These calculated values have been blurred a little, so none is exact.

For a system consisting of antimony in place of germanium at site 6, coordinated to 5 Ti and 2 Si, inside the amorphous Ti0.50(Si,Ge)0.50 layer contacting the Si0.5Ge0.5 substrate (sample 6), the approximate HSE06+SOC dopant segregation energy referenced to the bulk is about -1.07 eV.
If you need the ΔE_seg (Si0.5Ge0.5 bulk → interface) for a substitutional Al impurity (Ge or Si site) at the Si0.5Ge0.5-on-Si(001) interface (1.69×10¹⁴ per cm²) (remark: the alloy is an ordered stand-in), approximate HSE06 gives 0.0 eV.
Note on Fe migration by the interstitial mechanism in InGaAs2 (P-4m2, ordered zinc-blende, charge +2, unpaired electrons: 4) (remark: The search reached its limit of time before it had tried every likely hop, so a lower path is likelier than usual): migration barrier ΔEm in all three dimensions (upper limit) with approximate r2SCAN is about 0.5 eV.
With the approximate HSE06 functional, the Eb (energy cost of separating the pair) for neutral defects for the complex formed by a S substitutional and an As substitutional in Si works out to about 1.50 eV.
Next is B on Ga's site next to interstitial F in wurtzite GaN (P63mc) (remark: B_Ga–F_i can rearrange into a lower defect; F_i can rearrange into a lower defect), where approximate HSE06 puts the Eb (energy cost of separating the pair) for n-type limit, EF = Ec at 0.39 eV.
Applied to the complex formed by a Sc-for-Zr substitution and a C-for-O substitution in monoclinic ZrO2, approximate PBE0 gives the (+/3-) level relative to the valence band maximum as about 3.92 eV.
For N_i diffusion in monoclinic HfO2 (q=+3), the approximate HSE06 (1 0 0) in-plane migration barrier is 1.77 eV.
Next is platinum containing dissolved antimony at 900 kelvin, where approximate r2SCAN puts the segregation energy at the most favourable site at -0.96 eV.
Question: For gallium oxide (100) [C2/m] on cadmium sulfide (100) [F-43m], what is the conduction band offset Ec(Ga2O3) − Ec(CdS) in approximate r2SCAN+rVV10 with HSE06 band edges? Answer: about 0.13 eV.
Note on Cu_i diffusion in ZnSe (q=+1): barrier to long-range migration in three dimensions with approximate r2SCAN is 0.11 eV.
The approximate r2SCAN data give the energy of the highest saddle point for an impurity jump for the B–vacancy pair moving on the La sublattice in hexagonal La2O3 (q=-3) as about 0.99 eV.
